BaScMgBi2 (I-4m2) | ML-r2SCAN+rVV10 (remark: probably metallic, and in good metals electrons carry most of the heat) | minimum lattice thermal conductivity: 0.355 W/(m K)
orthorhombic AsCdPSn (I2₁2₁2₁, no. 24), cadmium monovacancy (VCd) | ML-HSE06 (remark: further charges may be stable) | transition level below conduction band (+1/0): 0.37 eV
orthorhombic MnSc (Pmmn, no. 59) | ML-r2SCAN | density: 4.34 g/cm³
cubic cesium hexachloroselenate (Fm3̄m, no. 225) | ML-r2SCAN+rVV10 | Debye temperature of the mean phonon frequency: 257 K
monoclinic AsCd₂Sb (P2₁/c, no. 14) | ML-r2SCAN with spin–orbit coupling | r2SCAN gap with the coupling: 0.10 eV
tetragonal Au₂₈Ca₇Ge₂₈NbZr₇ (P4̄m2, no. 115) | ML-r2SCAN | elastic constant (C13): 86 GPa
trigonal As₄Ca₃Cu₂Mg₂ (P3̄m1, no. 164) | ML-r2SCAN | electron polaron mass: 0.61 m_e
cubic Hf₃Hg₉Y₄ (P4̄3m, no. 215) | ML-r2SCAN | absorption of a small sphere in water (700 to 1350 nm): 5.15 μm²/μm³